Estimated by a model fitted to DFT

[ML-predicted r2SCAN+rVV10] I4/mmm In(001) on R-3m NaScO2(10-14) (remark: this method failed a lab check: work of separation): work of interfacial separation = 0.51 J/m2